Values estimated by a neural network for possibly hypothetical materials

ML-PBE0 predicts that a molybdenum atom occupying a gallium lattice site (Mo_Ga) in Ga2O3 in C2/m (remark: further charges may be stable) has a (+/0) charge transition level above the VBM of 3.53 eV.
ML-hybrid DFT (HSE06) gives a silicon atom occupying a gallium lattice site (Si_Ga) in wurtz-stannite GaCd2AgS4 (remark: further charges may be stable) a (+/0) charge transition level above the VBM of 2.22 eV.
ML-r²SCAN with HSE06 band edges gives a gadolinium atom occupying a strontium lattice site (Gd_Sr) in SrO in Fm-3m (remark: further charges may be stable; 4f levels left out) a (+/0) charge transition level above the VBM of 4.80 eV.
ML-r²SCAN with HSE06 band edges gives Si on N's site in SrBe2N2 in I4/mcm (remark: further charges may be stable) a (+/0) charge transition level above the VBM of 1.69 eV.